Properties predicted by machine learning for known or invented materials.

Calculations on paired Hg-on-Zn and Zn-on-Hg antisites in ZnEr3Hg2 in Cmmm (charge: 0) with ML-r2SCAN yield a formation energy of a pair of neighbouring anti-site defects of -0.05 eV.

With ML-r2SCAN, we obtain for paired Si-on-La and La-on-Si antisites in La2Si2O7 in C2/m (charge: 0) a formation energy of a pair of neighbouring anti-site defects of 5.04 eV.

With ML-r2SCAN, we obtain for paired Ge-on-Co and Co-on-Ge antisites in CoGe in Pnma (charge: 0) a formation energy of a pair of neighbouring anti-site defects of 3.27 eV.

Calculations on Ni and Sc on each other's sites in Ni3Sc in Pm-3m (charge: 0) with ML-r2SCAN yield a formation energy of a pair of neighbouring anti-site defects of 2.15 eV.